Properties predicted by machine learning for possibly hypothetical materials (not calculations).

melt-quenched amorphous zirconium silicon boron aluminum oxide (Zr0.37Si0.3B0.2Al0.13O1.835)
functional: ML-DFT-r2SCAN
remark: a learned potential made the glass
DC dielectric constant: 9.6

Si(100)–Zr2Pd interface, with Sn segregated at the interface
functional: ML-DFT-r2SCAN
interfacial energy σ: -0.26 J/m2

LaSe(100) on Cu2HgSiTe4(110)
functional: ML-r2SCAN+rVV10 with HSE06 band edges
remark: this method failed a lab check
electron Schottky barrier: 0.21 eV

RbLi2AsSe4 (I-42m), C(As)
functional: ML-DD-RSH-CAM
remark: further charges may be stable
(+/0) donor level above the valence band: 1.03 eV